Approximate values: calculated results with some random noise added.

This section concerns V_Ga-mediated Be_Ga diffusion in zinc blende GaSb (F-43m, No. 216, q=-4) (remark: The guest and the vacancy have formal charges of one sign, so they may repel, and be kept together only by the definition), whose max. E_TS over solute jumps in approximate HSE06 hybrid DFT is about 1.5 eV.
Turning to Zn migration by the vacancy mechanism in Ga2O3 (C2/m, β-phase, on Ga's site, paired with a vacancy of Ga, charge -4) (remark: The guest and the vacancy have formal charges of one sign, so they may repel, and be kept together only by the definition), the approximate r2SCAN meta-GGA max. E_TS over solute jumps amounts to 0.72 eV.
Modelling V_Ti-mediated Ta_Ti diffusion in hcp Ti (P63/mmc, No. 194) with approximate r2SCAN meta-GGA, one finds that the max. E_TS over solute jumps is about 0.53 eV.
Approximate HSE06 hybrid DFT puts the max. E_TS over solute jumps for V_Ti-mediated Ta_Ti diffusion in rutile O2Ti (P42/mnm, No. 136, q=-3) at 2.10 eV.
Q: What is the approximate r2SCAN meta-GGA max. E_TS over solute jumps for V_Al-mediated Cu_Al diffusion in fcc Al (Fm-3m, No. 225)? A: about 0.8 eV.
The approximate HSE06 hybrid DFT number for the max. E_TS over solute jumps of V_Zn-mediated Na_Zn diffusion in wurtzite OZn (P63mc, No. 186, q=-3) (remark: The guest and the vacancy have formal charges of one sign, so they may repel, and be kept together only by the definition) is 0.6 eV.
The approximate HSE06 hybrid DFT max. E_TS over solute jumps for V_Zn-mediated Ca_Zn diffusion in zinc blende TeZn (F-43m, No. 216, q=-2) is 0.12 eV.
The approximate r2SCAN meta-GGA value of the max. E_TS over solute jumps for V_N-mediated F_N diffusion in zinc blende BN (F-43m, No. 216, q=+3) (remark: The guest and the vacancy have formal charges of one sign, so they may repel, and be kept together only by the definition) is 4.42 eV.
For the max. E_TS over solute jumps of V_Sn-mediated Ta_Sn diffusion in rutile O2Sn (P42/mnm, No. 136, q=-3), approximate HSE06 hybrid DFT yields 3.30 eV.
With the approximate r2SCAN meta-GGA functional, the max. E_TS over solute jumps for V_Ni-mediated W_Ni diffusion in fcc Ni (Fm-3m, No. 225) works out to about 1.5 eV.
Approximate HSE06 hybrid DFT max. E_TS over solute jumps for V_B-mediated Sn_B diffusion in zinc blende AsB (F-43m, No. 216, q=-2) (remark: The r2SCAN search in 216 sites also met a path whose top is at only about 3.6 eV): 1.3 eV.
